Co vacancy migration in Co₉LaMg₂ (R3̄m, no. 166) (path: the easiest) was studied in ML-r2SCAN on a learned potential's paths, where its migration barrier equals 0.93 eV.
Within ML-HSE06 on a learned potential's paths, O vacancy migration in B₃HoIn₄O₁₂ (P321, no. 150) (ion charge: -2, path: the easiest) is found to have a migration barrier of 0.76 eV.
Sr vacancy migration in O₇SrY₄ (C2/c, no. 15) (ion charge: 2, path: the easiest) was studied in ML-HSE06 on a learned potential's paths, where its migration barrier equals 2.05 eV.
O migration by the vacancy mechanism in Ta3O4N (C2/m) (charge: -2, path: the easiest) was studied in ML-r2SCAN on a learned potential's paths, where its migration barrier equals 1.82 eV.
C vacancy migration in C₃Sc₃Y (R3c, no. 161) (path: the easiest) was studied in ML-r2SCAN on a learned potential's paths, where its migration barrier equals 1.87 eV.
O vacancy migration in Bi₆HfNa₁₂O₁₅S (P1̄, no. 2) (ion charge: -2, path: the easiest) was studied in ML-HSE06 on a learned potential's paths, where its migration barrier equals 0.87 eV.
Within ML-r2SCAN+rVV10 on a learned potential's paths, S migration by the vacancy mechanism in Hf3S5 (C2/c) (path: the easiest) is found to have a migration barrier of 1.94 eV.
O migration by the vacancy mechanism in GaRuO4 (P21/c) (charge: -2, path: the easiest) was studied in ML-r2SCAN on a learned potential's paths, where its migration barrier equals 1.02 eV.
Within ML-HSE06 on a learned potential's paths, O migration by the vacancy mechanism in Ba2SnO4 (Cmce) (charge: -2, path: the easiest) is found to have a migration barrier of 0.46 eV.
S vacancy migration in ordered BaTe₀.₂S₀.₈ (R3̄m, no. 166) (ion charge: -2, path: the easiest) was studied in ML-r2SCAN on a learned potential's paths, where its migration barrier equals 1.65 eV.
Within ML-HSE06 on a learned potential's paths, O vacancy migration in InO₈V₃ (P2₁/m, no. 11) (ion charge: -2, path: the easiest) is found to have a migration barrier of 0.57 eV.
Ca interstitial migration in CaO₉Si₄ (P6̄c2, no. 188) (ion charge: 2, path: the easiest) was studied in ML-HSE06 on a learned potential's paths, where its migration barrier equals 2.69 eV.
Within ML-r2SCAN+rVV10 on a learned potential's paths, Te migration by the vacancy mechanism in CrGeTe4 (Imma) (path: the easiest) is found to have a migration barrier of 0.79 eV.
Ge migration by the interstitial mechanism in Y5Ge6 (Cmcm) (path: the easiest) was studied in ML-r2SCAN on a learned potential's paths, where its migration barrier equals 0.49 eV.
Within ML-r2SCAN on a learned potential's paths, O vacancy migration in O₃Rh₂ (P4̄2₁c, no. 114) (ion charge: -2, path: the easiest) is found to have a migration barrier of 1.79 eV.
Mg vacancy migration in MgSe (Pa3̄, no. 205) (ion charge: 3, path: the easiest) was studied in ML-HSE06 on a learned potential's paths, where its migration barrier equals 0.53 eV.